Estimates, from a fitted model

For each compound: ML-estimated lattice constant a [ångströms]; ML-estimated enthalpy of formation [eV/atom]; ML-estimated room-temperature thermal conductivity [W/(m K)]; ML-estimated Debye temperature [kelvin]; ML-estimated rigidity modulus [GPa]
Fe0.3Co0.7Pt (P4/mmm), 2.96, -0.20, 62, 310, 87
Ba8Si7.46Ge32.76Cu5.06Sn0.18Ga0.42 (Pm-3n), 11.2, -0.31, 8.0, 277, 33.0
PdCs₂N₂ (P-3m1), 6.4, -0.23, 1.77, 151, 10.9
CaSrSbF (P4/nmm), 4.61, -2.30, 1.78, 260, 23.5
PdRu₂Cr (P6₃/mmc), 3.38, 0.01, 40.6, 448, 125
LaSr₂PO₆ (Fm-3m), 7.5, -3.34, 1.79, 428, 53
Pd0.59Ir0.41 (Fm-3m), 4.16, 0.07, 80, 352, 105
CeNiAl4Ge2 (R-3m), 4.13, -0.56, 19.1, 381, 54
Co₁.₀₂Se₀.₈S₀.₂ (P4/nmm), 4.10, -0.35, 5.5, 256, 27.6
AlLiSiS₄ (R-3), 6.8, -1.22, 3.02, 357, 19.3
Ba7La6Al2O19 (P63/mmc), 6.9, -3.41, 1.20, 337, 46.4
AuSnHf (F-43m), 5.35, -0.49, 10.9, 238, 51
Ti2NO (P63/mmc), 3.24, -2.28, 23.5, 697, 134
Mg6N16Ge7 (Fm-3m), 7.0, -0.58, 14.9, 658, 101
FeH₁₂Mn₃O₆ (R-3c), 8.2, -0.99, 1.98, 469, 26.7
Au3Ge5P6 (I-43m), 8.6, -0.14, 3.67, 287, 40.4
Eu₃Co₅O₁₂ (Ia-3d), 11.8, -2.18, 5.9, 452, 74
SnPd₂Gd₂ (P4/mbm), 7.5, -0.94, 14.3, 211, 33.1
Pr₂HgSe₄ (I4/m), 10.7, -1.61, 0.86, 185, 22.7
Ca₂YPW₂O₁₂ (I4₁/a), 5.39, -2.95, 2.55, 381, 41.1
O12SSc6 (R-3), 9.3, -3.45, 4.78, 608, 72
Ni₃Lu (Pm-3m), 4.01, -0.41, 21.9, 321, 63
Cs3La2Br9 (R-3c), 9.7, -2.25, 0.490, 131, 7.1
ScPt₂Sb₂ (P4/nmm), 4.56, -0.81, 12.4, 194, 28.0
NaCrBr3 (P63mc), 7.2, -1.34, 0.78, 156, 7.4
Pb₀.₉₉Pt₀.₀₁ (Fm-3m), 5.82, -0.04, 28.2, 103, 10.3
KDyC8O8 (P4/mcc), 9.1, -1.25, 3.12, 342, 18.1
Cu₉Mn₃Y₂P₇ (P-6), 10.0, -0.56, 1.78, 355, 58
ReMo₂O₆ (P4₂/mnm), 4.53, -1.86, 13.8, 539, 101
AgDyF4 (I41/a), 5.01, -3.26, 1.39, 271, 25.8
Zn₀.₉Cd₀.₁S (F-43m), 5.73, -1.02, 7.1, 324, 30.7
AlNiRh (P6₃/mmc), 3.89, -0.65, 18.2, 382, 75